Estimated by a model fitted to DFT

Q: What does ML-HSE06 give for Cl on the C sublattice adjacent to substitutional O on the C site in 4H-SiC?
A: The complex binding energy, Cl_C(0) + O_C(0) → Cl_C–O_C(0) is 1.25 eV.

Q: What does ML-HSE06 give for the As_O-Mg_Y complex in cubic Y2O3 (space group Ia-3)?
A: The binding energy for As_O(-1) + Mg_Y(-1) → As_O–Mg_Y(-2) is 0.25 eV.

Q: What does ML-HSE06 give for Sn on Ge's site next to a vacancy of Si in zinc-blende SiGe (an ordered alloy)?
A: The Fermi-level-dependent binding energy at the conduction band's bottom is 0.7 eV.

Q: What does ML-predicted HSE06 give for Sc on the Hf sublattice in the first coordination shell of Se substituting for O in monoclinic HfO2?
A: The neutral-state association energy is 1.69 eV.

Task: estimate the ML-HSE06 result for the nearest-neighbour pair of an empty Ge lattice site and Ti at a site normally held by Ge in alpha-quartz GeO2 (space group P3121).
Answer: binding energy evaluated at the conduction band's bottom 0.83 eV

Q: What does estimated HSE06 give for Mg on Hf's site next to Na on Hf's site in Hf0.5Zr0.5O2 in hafnia's polar orthorhombic form, with Hf and Zr in alternate (001) planes?
A: The stabilization energy of the pair in Mg_Hf(0) + Na_Hf(0) → Mg_Hf–Na_Hf(0) is 1.47 eV.

Q: What does ML-HSE06 give for Ba occupying one Zr site with one Cl atom in place of a host O atom as its nearest neighbour in monoclinic ZrO2?
A: The equilibrium binding energy at the conduction band's bottom is 0.78 eV.

Task: estimate the ML-predicted HSE06 result for the first-neighbour pair formed by Ag occupying one Si site and Pt occupying one Si site in Si-I.
Answer: energy lowering upon pairing, Ag_Si(0) + Pt_Si(+1) → Ag_Si–Pt_Si(+1) 1.46 eV

Task: estimate the ML-HSE06 result for a Mn_i interstitial beside Y in place of one Ga atom in wurtzite GaN.
Answer: binding energy of the pair in charge state +1 0.27 eV

Q: What does ML-estimated HSE06 give for Ta on Al's site next to a vacancy of O in α-Al2O3?
A: The binding energy associated with Ta_Al(0) + v_O(0) → Ta_Al–v_O(0) is 1.8 eV.

Q: What does ML-estimated HSE06 give for the Te_Ge substitutional defect adjacent to the Te-on-Ge substitution in diamond-cubic Ge?
A: The equilibrium binding energy at the conduction band's bottom is -0.13 eV.

Task: estimate the ML-HSE06 result for As on Al's site next to Mn on Al's site in wurtzite AlN.
Answer: binding energy (positive if they attract) (As_Al(-1) + Mn_Al(-1) → As_Al–Mn_Al(-2)) 0.1 eV